ZrSiC₂ (P3m1), neutral silicon vacancy (VSi), Si-rich by ML-r2SCAN => E_f 3.95 eV
Co₄Ga₂O₉ (P3̄c1), neutral oxygen vacancy (VO), O-rich by ML-HSE06 => E_f 3.82 eV
Zn₄AuZr₅ (P4/mmm), neutral zirconium vacancy (VZr), Zr-rich by ML-r2SCAN => E_f 1.60 eV
Sc2AgC (P63/mmc), neutral Sc vacancy, Sc-rich by ML-r2SCAN => E_f 3.74 eV
CsLi3Ti2F12 (P312), neutral F vacancy, F-rich by ML-r2SCAN => E_f 5.15 eV
U2CuAgAu2 (Fmmm), neutral Cu vacancy, Cu-rich by ML-r2SCAN => E_f 1.06 eV
CuNaO₂ (Cmcm), neutral oxygen vacancy (VO), O-rich by ML-r2SCAN => E_f 2.04 eV
Au₂Sc₃Ge₂ (Immm), neutral gold vacancy (VAu), Au-rich by ML-r2SCAN => E_f 1.62 eV
Ga₇Rh₁₃Ti₈ (P1̄), neutral titanium vacancy (VTi), Ti-rich by ML-r2SCAN => E_f 1.20 eV
InAl2CrSe6 (C2/c), neutral Al vacancy, Al-rich by ML-r²SCAN+rVV10 => E_f 4.11 eV
Pd2Ru3Bi5 (Ibam), neutral Bi vacancy, Bi-rich by ML-r2SCAN => E_f 1.77 eV
Sn₆Pt₁₁ (C222), neutral platinum vacancy (VPt), Pt-rich by ML-r2SCAN => E_f 0.20 eV
TiBa₄O₆ (R3̄c), neutral oxygen vacancy (VO), O-rich by ML-r2SCAN => E_f 6.20 eV
TaYN (Cmcm), neutral nitrogen vacancy (VN), N-rich by ML-r2SCAN => E_f 4.02 eV
InVO4 (C2/m), neutral In vacancy, In-rich by ML-r2SCAN => E_f 8.32 eV
Mg2HgCdSe4 (I-42m), neutral Se vacancy, Se-rich by ML-r²SCAN+rVV10 => E_f 2.51 eV